Throughout this document, values are a machine-learned model's estimates of what the named functional would produce, not calculations or measurements. Some random noise has been added.

Method: surrogate r2SCAN+rVV10; property: relaxed film-substrate work of separation; structure: the Sb(0001)/Si-ended W5Si3(110) (W5Si3 structure) interface with an amount of Si equivalent to 1.75 ML (remark: this method has passed no lab check, and failed one on pairs that react); value: about 0.8 J/m2.
With surrogate r2SCAN+rVV10, the relaxed work of adhesion for K(110) on TiSi(001) (FeB structure) with 9.9e14 atoms/cm² of B trapped beneath the film (remark: this method has passed no lab check, and failed one on pairs that react) is about 1.47 J/m².
If surrogate r2SCAN is used for Cu(001) on MoSi2(001) (molybdenum disilicide structure) with 3.9 atoms/nm² of B trapped beneath the film (remark: not checked against measurements), the resulting work of separation (relaxed separated slabs minus the joined interface, per unit area, with the impurity on its preferred side) is 2.51 J/m².
Estimated interfacial work of separation (both surfaces relaxed, impurity retained by the one that binds it more strongly) for an overlayer of Pt(111) on rutile-type GeO2(110) with an amount of O equivalent to 0.25 ML at the buried interface (remark: this method failed a lab check: a work of adhesion's change between two substrates) (surrogate r2SCAN+rVV10): about 1.1 J/m².
Going by surrogate r2SCAN+rVV10, the separation energy per unit area (after relaxation, impurity kept on the side that minimizes the energy) for NiAl(110)/anti-CdI2-type Ta2C(01-12) with P impurities at 4.4e14 cm⁻² between film and substrate (remark: this method has passed no lab check, and failed one on pairs that react) should be about 2.2 J/m2.
For a system consisting of Ag(001) on rock salt-type HfC(001) with N at a dose of 8.4e14 cm^-2 where the two meet (remark: this method has passed no lab check, and failed one on pairs that react), the surrogate r2SCAN+rVV10 relaxed work of separation (cost per unit area of detaching the film, with the impurity on the more favourable face) is 1.46 J/m².
Within surrogate r2SCAN, the relaxed interfacial work of separation for Ni(111) on Ta-ended tungsten carbide-type TaN(0001) with Zr at an areal density of 3.0 nm^-2 trapped beneath the film (remark: not checked against measurements) comes to 5.1 J/m².
